Rough figures, taken from calculations and perturbed at random

Q: What does approximate HSE06 hybrid DFT give for a nitrogen substitutional on oxygen paired with a nitrogen substitutional on oxygen (NO–NO) in baddeleyite-type hafnium dioxide?
A: The binding energy (positive if they attract) (N_O(+1) + N_O(+2) → N_O–N_O(+3)) is 4.36 eV.